LaSbAsRh4 (space group Imm2) was studied in ML-r2SCAN, where its Young's modulus (Y) equals 141 GPa.